ML-DFT (r2SCAN) gives CaMgInGaAu₄ (space group R3̄m) a formation energy of -0.49 eV/atom.
ML-DFT (r2SCAN) predicts that Zr at infinite dilution in face-centered cubic gold has a ΔH_sol (elemental solute reference) of -1.84 eV.
ML-DFT (r2SCAN) gives amorphous Si₀.₇₁Al₀.₁₅K₀.₁₄O₁.₇₁ (remark: a learned potential made the glass) a static dielectric constant of 4.94.
ML-r²SCAN+rVV10 predicts that Ta₂WSe₂S₄ (space group P3m1) has a formation energy of -0.98 eV/atom.